Estimates, from a fitted model

# ML-estimated band gap E_g [eV]; ML-estimated volume per atom [Å³ per atom]; ML-estimated Young's modulus E [GPa]; ML-estimated heat of formation [eV/atom]
MnTe1.2O0.8 (No. 205): 1.0 20.1 69 -0.97
RbBGe2O6: 5.1 13.36 119 -2.22
Cs2SiTe3: 1.9 43.8 14.3 -0.86
Ca3LaZn3Cd6P9: 1.3 21.7 94 -0.69
Ca2.7Mn0.3In2P4: 1.2 23.4 80 -0.90
Ba3Ga2(AsO4)4: 4.4 14.57 86 -2.23
BiC5O5I: 2.9 19.27 19.2 -0.54
Rb2ZnC2 (No. 164): 2.5 26.9 30.1 0.04